| compound | space group | system | method | remark | charge-state transition level (0/+) referenced to the VBM [eV] |
|---|---|---|---|---|---|
| Li2SiSe3 | P-1 | substitutional chlorine impurity at the selenium site | ML-HSE06 | further charges may be stable | 2.02 |
| Cu2InAlTe4 | I-4 | substitutional tin impurity at the indium site | ML-HSE06 | further charges may be stable | 0.80 |
| magnesium peroxide | P43212 | oxygen vacancy | ML-r2SCAN with HSE06 band edges | further charges may be stable | 1.01 |
| CuGaTe2 | I-42d | interstitial Te | ML-HSE06 | further charges may be stable | 0.14 |
| Mg3WN4 | Pmn21 | substitutional aluminum impurity at the magnesium site | ML-HSE06 | further charges may be stable | 3.99 |
| C2Co2O7 | P-1 | interstitial oxygen | ML-r2SCAN with HSE06 band edges | further charges may be stable | 1.15 |
| BaSr2AlO4Cl | I4/mcm | chlorine vacancy | ML-HSE06 | further charges may be stable | 3.81 |
| Y4Fe2O9 | P21/c | interstitial oxygen | ML-r2SCAN with HSE06 band edges | further charges may be stable | 0.91 |
| PdSiO4 | Amm2 | interstitial oxygen | ML-r2SCAN+rVV10 with HSE06 band edges | further charges may be stable | 0.85 |
| titanium dioxide | I41/amd | substitutional fluorine impurity at the oxygen site | ML-r2SCAN with HSE06 band edges | further charges may be stable | 3.67 |
| ZnO | P63mc | Li on Zn's site | ML-r2SCAN with HSE06 band edges | further charges may be stable | 0.04 |
| germanium dioxide | P42/mnm | substitutional nitrogen impurity at the oxygen site | ML-DD-RSH-CAM | further charges may be stable | 1.02 |